{"formula": "rhombohedral Mg₅Te₂Pd₅Rh₁₂", "sg": "#160", "xc": "ML-r2SCAN meta-GGA", "DOS at the Fermi level [per eV per atom]": 0.8}
{"formula": "orthorhombic Lu₁₈Hf₁₀C₃N₁₆O₁₃", "sg": "#31", "xc": "ML-r2SCAN meta-GGA", "CIELAB lightness L*": 50}
{"formula": "tetragonal SrCa₂Mg₃", "sg": "#123", "xc": "ML-r2SCAN meta-GGA", "CIELAB lightness L*": 82}
{"formula": "hexagonal WMo₂Se₆", "sg": "#187", "case": "at 300 K", "xc": "ML-r2SCAN+rVV10", "100 × τ_4ph⁻¹/τ_total⁻¹ for heat-carrying modes": 2.1}